Machine-learning estimates, not calculations

ZrOS(110)/LaScO3(100)
functional: estimated r²SCAN+rVV10
work of separation: 1.66 J/m²

CaH2(011)/ZnAs(010)
functional: estimated r²SCAN+rVV10
work of separation: 1.32 J/m²

Ag(001)/Fe2P-type Pd2Si(10−11) interface
functional: estimated r²SCAN+rVV10
remark: this method has passed no lab check, and failed one on pairs that react
work of separation: 2.15 J/m²

Bi2Ir2O7(100)/ZrSiS(001)
functional: estimated r²SCAN+rVV10
work of separation: 0.87 J/m²

Y3TaO7(010)/Ar(100)
functional: estimated r²SCAN+rVV10
work of separation: 0.18 J/m²

Mn5Ge3(10-10)/YbHg(110)
functional: estimated r²SCAN+rVV10
work of separation: 2.13 J/m²

Pt5Se4(001)/BeTe(110)
functional: estimated r²SCAN+rVV10
remark: this method failed a lab check: work of separation
work of separation: 0.47 J/m²

Nb3Pt(110)/TiSi(110)
functional: estimated r²SCAN+rVV10
work of separation: 4.74 J/m²